Please note that all values here are machine-learned estimates of the indicated method's results, not actual calculations or measurements. Some random noise has been added.

ML-predicted DFT-HSE06 | the Cr interstitial held at a single Te4V defect in diamond-cubic germanium (Fd-3m) | neutral-interstitial binding energy | 0.9 eV
In the case of the vacancy next to a substitutional Nb impurity in Si, the E_bind for neutral defects (positive if bound) from ML-predicted DFT-HSE06 is 3.1 eV.
Note that the ML-predicted DFT-r2SCAN best-site segregation energy (interface minus semiconductor interior) for an interstitial Mo atom where Pd meets SiGe(110) (remark: an idealized interface) is -2.75 eV.
The ML-predicted DFT-r2SCAN data give the dopant segregation energy for the amorphous Tm₀.₇Al₀.₃O₀.₉₁N₀.₃₉/SiGe₃(001) interface with one vanadium atom in an interstitial position (remark: an idealized interface; a learned potential made the glass) as -5.8 eV.
Q: What is the ML-predicted DFT-HSE06 binding energy (positive means attraction) for neutral pair from neutral constituents for N on Si's site next to Te on Si's site in diamond cubic Si (Fd-3m)? A: 2.6 eV.
Estimated film-substrate work of separation (including relaxation, with the impurity remaining on the surface where it is more stable) for Re(0001) on baddeleyite-type ZrO₂(-111) with 12.8 B atoms per square nanometre trapped beneath the film (remark: not checked against measurements) (ML-predicted DFT-r2SCAN): about 0.9 J m-2.
With ML-predicted DFT-r2SCAN, the impurity-modified work of separation for Sc(0001) on bixbyite-type In₂O₃(110) with S at an areal density of 4.1 nm^-2 trapped beneath the film (remark: not checked against measurements) is 5.08 J m-2.
The ML-predicted DFT-HSE06 functional places the E_bind (neutral pair from neutral constituents, > 0 is attractive) for an Ag–In defect pair (Agᵢ–In(Si)) in diamond cubic silicon at 1.4 eV.
For a system consisting of a film of Ag(001) on rock salt-type TaN(110) with N at an areal density of 7.3 nm^-2 at the interface (remark: this method has passed no lab check, and failed one on pairs that react), the ML-predicted r2SCAN+rVV10 relaxed work of separation is 1.1 J m-2.
With ML-predicted DFT-HSE06, the pairing energy for neutral pair from neutral constituents (positive if bound) for a sodium–sulfur defect pair (Na_i–S_Ge) in zinc-blende SiGe (F-43m, ordered arrangement of the alloy atoms) is 0.45 eV.
Going by ML-predicted DFT-r2SCAN, the segregation energy (minimum dopant energy over interface sites minus its energy within the semiconductor) for Ir (fcc) on SiGe(110) with the Ni interstitial at the interface (remark: an idealized interface) should be -1.7 eV.
With ML-predicted DFT-HSE06, the complex binding energy for neutral defects (positive means attraction) for a calcium substitutional on silicon adjacent to a manganese substitutional on silicon in beta-silicon nitride is about 1.9 eV.
For the E_bind (neutral defects, energy released on pairing) of a C_O-Hf_i pair in magnesium monoxide, ML-predicted DFT-HSE06 yields about 8.3 eV.
Evaluating the segregation energy per dopant atom for one W atom in an interstitial position at an interface site in the LaGa₂ (relaxed from COD 8101139)/Si(001) stack (remark: an idealized interface) with ML-predicted DFT-r2SCAN gives -1.6 eV.
